According to ML-r2SCAN+rVV10 with HSE06 band edges, Zr₃GeO₈(101) on top of Gd₃GaO₆(110) (remark: 4f levels left out) has a valence band lineup (film measured from the substrate) of -0.37 eV.
According to ML-PBE0, a Cr_Zr center in monoclinic zirconium dioxide (ZrO₂) (P2₁/c, no. 14) (remark: further charges may be stable) has a transition level ε(+/0) measured from the VBM of 0.99 eV.
According to ML-DFT (r2SCAN), monoclinic Ba₅Sb₂O₂ (Cc, no. 9) has a high-frequency dielectric constant ε_∞ (r2SCAN) of 7.10.
According to ML-DFT (r2SCAN), Al₃₇O₄H₅₉ glass (at.%, 1.826 g/cm3) (remark: a learned potential made the glass) has a static relative permittivity of 7.8.